Machine-learning estimates for known or invented materials (not simulated directly)

Formula	Space group	Functional	Result
CaSbF5	C2/c	ML-r2SCAN	highest zone-center longitudinal optical phonon frequency 586 1/cm
La5ThS6	C2/m	ML-r2SCAN	V/N 25 A^3/atom
calcium titanium oxide (CaTi2O5)	Cmcm	ML-r2SCAN	C11 255 GPa
calcium lanthanum oxide (CaLaO3)	P2_1/c	ML-r2SCAN	shear sound velocity 3.0 km s⁻¹
lithium thallium magnesium chloride (LiTlMgCl6)	P-31c	ML-r2SCAN + SOC	electronic band gap at the r2SCAN+SOC level 2.7 eV
La4CrFe3Ag4P12	Cmmm	ML-r2SCAN	absorptive part of the interband relative permittivity at 1 eV 22
Hf2ThN	R-3m	ML-r2SCAN	R_min at the reflectivity dip 51 %
Al16InSi4Pt3	P312	ML-r2SCAN	K/μ 2.1
TlAg2AsCl6	R-3	ML-r2SCAN+rVV10 shifted to the HSE06 gap	n∞ 2.1
zinc indium oxide (Zn3In2O6)	R3m	ML-HSE06	sub-gap reflectivity R 0.11
CaAg2Au4Ga	R-3m	ML-r2SCAN	absorptive part of the interband relative permittivity at 0.75 eV 60
molybdenum magnesium oxide (MoMg2O4)	Fd-3m	ML-r2SCAN	vibrational free energy at 600 K -25 meV/atom